Estimated by a model fitted to DFT

compound, symmetry, case, method, result
zinc-blende GaAs, -, I_As-N_i pair, estimated HSE06, equilibrium binding energy at the conduction band's bottom 0.9 eV
"Hf0.5Zr0.5O2 in hafnia's polar orthorhombic form, with Hf and Zr in alternate (001) planes", -, interstitial Hf and an extra O atom between lattice sites side by side, ML-predicted HSE06, fixed-charge binding energy for Hf_i(-1) + O_i(-2) → Hf_i–O_i(-3) 0.39 eV
wurtzite AlN, -, interstitial Fe next to interstitial H, ML-estimated HSE06, binding energy (positive if they attract) (Fe_i(+1) + H_i(-1) → Fe_i–H_i(0)) 1.22 eV
rhombohedral perovskite LaAlO3, -, "complex of substitutional La on the Al sublattice and an extra, interstitial F atom", estimated HSE06, binding energy (positive if they attract) (between neutral defects) 0.76 eV
rutile GeO2, -, nearest-neighbor pair of interstitial Mn and Mg at a Ge site, ML-HSE06, binding energy for Mg_Ge(-1) + Mn_i(+3) → Mg_Ge–Mn_i(+2) 3.35 eV
monoclinic Ga2O3, -, nearest-neighbor pair of interstitial nickel and lithium on the gallium site, surrogate HSE06, charge-neutral pair binding energy 5.77 eV
cubic BN, -, nearest-neighbor pair of interstitial lithium and carbon in place of one boron atom, ML-predicted HSE06, binding energy (positive if they attract) (C_B(+1) + Li_i(+1) → C_B–Li_i(+2)) -0.67 eV
4H-SiC, -, Te replacing a C atom next to interstitial F, surrogate HSE06, binding energy when E_F lies at mid-gap 1.42 eV
C, Fd-3m, complex of a magnesium atom occupying a carbon site and a Cl_i interstitial, ML-estimated HSE06, "energy lowering upon pairing, Mg_C(+1) + Cl_i(+1) → Mg_C–Cl_i(+2) 2.82 eV"
α-quartz SiO2, -, As occupying one O site with one B atom in place of a host Si atom as its nearest neighbour, estimated HSE06, binding energy (positive if they attract) (As_O(+1) + B_Si(-1) → As_O–B_Si(0)) 3.09 eV
polar orthorhombic HfO2, -, La on Hf's site next to Nb on Hf's site, surrogate HSE06, binding energy associated with La_Hf(-1) + Nb_Hf(0) → La_Hf–Nb_Hf(-1) 0.17 eV
zinc-blende AlAs, -, Zr_Al-V_Al complex, ML-HSE06, pair binding energy (Zr_Al(+1) + v_Al(-1) → Zr_Al–v_Al(0)) 0.79 eV
corundum (Al2O3), -, complex of substitutional Hf on the Al sublattice and a Cl interstitial, surrogate HSE06, binding energy with pair and constituents neutral 3.69 eV
CuAu-type InGaAs2, -, "Al atom occupying an In site next to C replacing a Ga atom, an ordered alloy", ML-predicted HSE06, binding energy (positive if they attract) (between neutral defects) -0.06 eV
wurtzite GaN, -, nearest-neighbor pair of interstitial carbon and a strontium atom occupying a gallium site, ML-predicted HSE06, binding energy (positive if they attract) (Sr_Ga(-1) + C_i(0) → Sr_Ga–C_i(-1)) 0.49 eV
bulk 2H-WSe2, -, Nb_W substitution paired with Te on the Se site, ML-estimated HSE06, binding energy evaluated at the conduction band's bottom -0.05 eV
silicon, -, 1NN complex of interstitial Co with P occupying one Si site, ML-HSE06, binding energy (Fermi level at the conduction band's bottom) 0.24 eV
zinc-blende CdTe, F-43m, nearest-neighbor pair of a chlorine interstitial and a zinc atom occupying a cadmium site, surrogate HSE06, binding energy (positive if they attract) (Zn_Cd(0) + Cl_i(-1) → Zn_Cd–Cl_i(-1)) 0.08 eV
hafnon (HfSiO4), -, Y replacing a Si atom paired with Zn at a Si site, ML-predicted HSE06, "complex binding energy, Y_Si(+1) + Zn_Si(0) → Y_Si–Zn_Si(+1) 0.93 eV"
cuprite Cu2O, -, C on O's site next to C on O's site, ML-estimated HSE06, binding energy (positive if they attract) (between neutral defects) 1.43 eV